Q: What does ML-r2SCAN meta-GGA give for the (1 2 1) surface of nickel cobalt oxide (NiCo2O4) (Imma)?
A: The surface energy σ is 1.73 J/m².

Q: What does ML-r2SCAN meta-GGA give for the (20-21) surface of Lu3Sn intermetallic (P63/mmc)?
A: The workfunction is 3.53 eV.

Q: What does ML-r2SCAN meta-GGA give for Si3Ni2As2S7 (P-1) (evaluated at temperature T = 300 K)?
A: The isotopically pure lattice thermal conductivity is 7.5 W/(m K).

Q: What does ML-r2SCAN+rVV10 with HSE06 band edges give for Na(110) bonded to BaO-terminated cubic perovskite-structured BaTiO3(001)?
A: The electron barrier height is 0.34 eV.

Q: What does ML-r2SCAN+rVV10 give for C3H3N3S3 (P-1)?
A: The bulk modulus is 13.4 GPa.

Task: estimate the ML-r2SCAN+rVV10 result for the (10-14) surface of As2S2Se (R-3m).
Answer: ionization potential 5.32 eV

Task: estimate the ML-r2SCAN meta-GGA result for the (01-13) surface of Sr2TeBr2 (P-3m1).
Answer: ionization potential 5.33 eV

Task: estimate the ML model of the study of a defect (r2SCAN+rVV10, against HSE06's band edges) result for an Ag interstitial in Cu2HgSiTe3S (Cm) (remark: further charges may be stable).
Answer: ΔH_f of the defect at E_F = E_VBM + E_g/2 in its most favorable growth limit 1.03 eV

Q: What does ML-HSE06+D3 give for As2O2Se (R-3m)?
A: The estimated energy band gap is 1.86 eV.

Q: What does ML-r2SCAN meta-GGA give for Ni and La on each other's sites in La2Gd5NiSn3 (Fm-3m) (charge: 0)?
A: The defect formation energy E_form of a closely spaced antisite pair is 2.90 eV.

Task: estimate the ML-r2SCAN meta-GGA result for the (2 1 1) surface of ThRu2Zn intermetallic (Fm-3m).
Answer: workfunction 3.30 eV

Q: What does ML-r2SCAN meta-GGA give for Ca2Fe2InZn3 intermetallic (Cm)?
A: The estimated energy band gap is 0.00 eV.